formula & space group & case & functional & remark & result \\
\hline
TiAl(101) on NbN(001) (rock salt structure) & - & - & ML-r²SCAN+rVV10 & this method failed a lab check & work of separation 2.59 J m⁻² \\
silicon(111)/Hf2Ni interface & - & - & ML-r²SCAN with HSE06 band edges & this method failed a lab check & electron barrier height 0.38 eV \\
NTi4Zn2 & Fd-3m & - & ML-r²SCAN & - & Drude plasma frequency 1.65 eV \\
In2PtRh3Y2 & P3m1 & - & ML-r²SCAN & - & Drude plasma frequency 3.77 eV \\
Zn3In2S6 & R3 & S on Zn's site, in the growth that favours it most & ML-r²SCAN+rVV10 with HSE06 band edges & further charges may be stable & defect formation enthalpy with the Fermi energy at midgap 1.81 eV \\
Au2Ga2Na3Np2O11 & P-43m & - & ML-r²SCAN & - & effective mass of holes 7.7 mₑ \\
zinc oxide (0001)/dizirconium silicide interface & - & - & ML-r²SCAN & - & interfacial energy -4.33 J m⁻² \\
Gd2AmSc2C2Cl9 & P21/m & - & ML-r²SCAN+rVV10 & - & effective mass of holes 16.1 mₑ \\
C9H10AsNO4 & P-1 & - & ML-r²SCAN+rVV10 & without LO-TO splitting & maximum zone-center phonon frequency (no LO-TO splitting) 3306 1/cm \\
AgCr3F12O2Sn2 & Immm & - & ML-HSE & - & optical dielectric constant 2.93 \\
tin diselenide monolayer/ruthenium dioxide (110) & - & - & ML-r²SCAN+rVV10 with HSE06 band edges & this method failed a lab check & electron barrier height 0.43 eV \\
Cu9In2Ta & P4/mmm & In/Ta site exchange, charge: 0 & ML-r²SCAN & - & close anti-site pair energy 0.38 eV \\
Bi2I3SbSr6 & P1 & - & ML-r²SCAN+rVV10 & - & bulk modulus 25.0 GPa \\
Pm-3m FeCo(110) on P21/c HfO2(11-1) & - & - & ML-r²SCAN+rVV10 with HSE06 band edges & this method failed a lab check & electron barrier height 1.93 eV \\
Br2CdSSn & Cmcm & - & ML-r²SCAN+rVV10 & - & electron effective mass m* 0.50 mₑ \\
Co4Ni2Rh3 & C2/m & - & ML-r²SCAN & - & estimated band gap 0.00 eV \\
Br3I3Zn2 & C2 & - & ML-r²SCANh & - & εs 6.36 \\
Bi2ZnZr & P6mm & - & ML-r²SCAN+rVV10 & - & estimated band gap 0.00 eV \\
boron oxide & P-3m1 & B self-interstitial (B_{i}), Δμ at the growth limit of lowest defect ΔHf & ML-r²SCAN with HSE06 band edges & further charges may be stable & defect formation enthalpy with the Fermi energy at midgap 5.34 eV \\
AlFe14(1 0 0) & P42/mnm & - & ML-r²SCAN & - & specific surface energy 2.37 J m⁻² \\
glassy P2O5-Y2O3-SiO2 (23 mol% SiO2 and 13.3 mol% Y2O3, balance P2O5) & - & - & ML-r²SCAN & a learned potential made the glass & zero-frequency dielectric constant 5.62 \\
ZrAl2P2 & P-6m2 & (10-12) surface & ML-r²SCAN & - & specific surface energy 0.79 J m⁻² \\
Pna21 ZnCl2(010) on Cmcm Al2TiO5(010) & - & - & ML-r²SCAN+rVV10 with HSE06 band edges & - & VBM of ZnCl2 relative to Al2TiO5 0.29 eV \\
AlBeSbSe & R3m & T = 300 K & ML-r²SCAN+rVV10 & - & isotopically pure κph 31.1 W/(m·K) \\
Pd(UO2)2(BiO4)2·12H2O & P-1 & - & ML-r²SCAN+U+rVV10 & - & formation enthalpy -1.39 eV per atom \\
Y4Sb6Te3As & P4/mmm & - & ML-r²SCAN & - & shear modulus μ 30.5 GPa \\
amorphous P46Zr40H14 at 2.130 g/cm³ & - & - & ML-r²SCAN & a learned potential made the glass & zero-frequency dielectric constant 18.3 \\
glassy SnO2-ZnO-Ga2O3-In2O3 (27.5 mol% ZnO, 6 mol% Ga2O3 and 3.8 mol% In2O3, balance SnO2) & - & - & ML-r²SCAN+rVV10 & a learned potential made the glass & Young's modulus 121 GPa \\
Zn3WO6 & Pa-3 & neutral Zn vacancy, Zn-rich & ML-r²SCAN & - & defect formation energy 5.57 eV \\
glassy Ta2O5-B2O3-La2O3-Na2O (31 mol% B2O3, 21 mol% La2O3 and 10 mol% Na2O, balance Ta2O5) & - & - & ML-r²SCAN with HSE06's shift & a learned potential made the glass; this method failed a lab check & estimated Tauc gap energy ET 5.08 eV \\
LiMgP6Ti4 & Pmmm & - & ML-r²SCAN & - & estimated band gap 0.00 eV \\
TaW2(1 1 0) & I4/mmm & - & an ML model of the study of adsorption in HSE06+D4 (starting from r²SCAN's structures) & - & HSE06+D4 adsorption energy of oxygen -2.26 eV \\